Every entry in this file is a machine-learned estimate of what the listed functional would return, not a calculated or measured result. Some random noise has been added.

What does ML-predicted DFT-r2SCAN give for the work of separation (relaxed separated slabs minus the joined interface, per unit area, with the impurity on its preferred side) of rock salt-structured ZrN (110) coated with Sn (100), with a sheet density of 7.3e14 B atoms per cm² at the boundary (remark: not checked against measurements)? 1.36 J m-2.
With ML-predicted r²SCAN+rVV10, the work of separation for Ag (001) in contact with Al-terminated 211 MAX-structured Ti₂AlN (0001) across an interface containing 13.1 S atoms per square nanometre (remark: this method has passed no lab check, and failed one on pairs that react) is 0.6 J m-2.
Method: ML-predicted DFT-r2SCAN; property: impurity-modified work of separation; structure: a film of W (110) on rock salt-structured ZrC (110) with F impurities at 4.8e14 cm⁻² at the interface (remark: not checked against measurements); value: 3.44 J m-2.
The table lists the ML-predicted DFT-r2SCAN relaxed separation energy per unit area for the CuZn (110)/molybdenum disilicide-structured WSi₂ (001) interface with N at 8.1 atoms per nm² (remark: not checked against measurements) as 1.47 J m-2.
The ML-predicted DFT-r2SCAN relaxed separation work for B-terminated CuAl2-structured Mo₂B (001) coated with Cd (0001), with Al at 3.3 atoms per nm² at the boundary (remark: not checked against measurements) is 1.7 J m-2.
When a film of Mo (110) on CrB-structured VB (101) with 14.1 atoms of Mn per square nanometre at the interface (remark: not checked against measurements) is treated with ML-predicted DFT-r2SCAN, the interfacial work of separation (both surfaces relaxed, impurity retained by the one that binds it more strongly) is 4.95 J m-2.
ML-predicted r²SCAN+rVV10 puts the work of adhesion (energy per area to part the interface into relaxed surfaces, leaving the impurity where the energy is lower) for Au (111) on MnP-structured PdSi (111) with Cl at 0.35 monolayer coverage trapped beneath the film (remark: this method has passed no lab check, and failed one on pairs that react) at 0.8 J m-2.
The ML-predicted r²SCAN+rVV10 functional places the work of separation (relaxed separated slabs minus the joined interface, per unit area, with the impurity on its preferred side) for Ni (111) bonded to Ga₂O₃ (0001) (corundum type) with 6.2 atoms/nm² of B in between (remark: this method failed a lab check: a work of adhesion's change between two substrates) at 3.6 J m-2.
For the Re (0001)-on-TaN-terminated TaN (112̄1) (ε-TaN type) interface carrying an amount of Cr equivalent to 0.94 ML (remark: not checked against measurements), the ML-predicted DFT-r2SCAN interfacial work of separation is about 4.6 J m-2.
The ML-predicted DFT-r2SCAN functional places the work of separation for the Ag (001)/rock salt-structured TiN (110) interface after the addition of Al at a coverage of 0.44 ML (remark: not checked against measurements) at 1.90 J m-2.
According to ML-predicted r²SCAN+rVV10, the work of separation for a film of Ag (111) on rock salt-structured ZrN (001) with 5.7 atoms/nm² of N at the interface (remark: this method has passed no lab check, and failed one on pairs that react) equals 1.3 J m-2.
The ML-predicted DFT-r2SCAN prediction for the work of separation after relaxation of an interface holding 1.1e15 atoms/cm² of Cl between Rh (001) and HfO₂ (100) (polar orthorhombic hafnia type) (remark: not checked against measurements) is about 0.3 J m-2.
The ML-predicted DFT-r2SCAN number for the work of separation (relaxed separated slabs minus the joined interface, per unit area, with the impurity on its preferred side) of the Sb (0001)/Si-terminated W5Si3-structured W₅Si₃ (110) interface after the addition of S impurities at 1.2e15 cm⁻² (remark: not checked against measurements) is 0.3 J m-2.
Method: ML-predicted r²SCAN+rVV10; property: film-substrate work of separation (including relaxation, with the impurity remaining on the surface where it is more stable); structure: Ag (111) on TiO₂ (110) (rutile type) with an amount of S equivalent to 0.50 ML trapped beneath the film (remark: this method failed a lab check: a work of adhesion's change between two substrates); value: 0.58 J m-2.
At the ML-predicted r²SCAN+rVV10 level, the relaxed separation work for paratellurite-structured TeO₂ (101) covered first with 4.6 atoms of Ti per square nanometre and then with Ag (111) (remark: this method failed a lab check: a work of adhesion's change between two substrates) is about 0.4 J m-2.
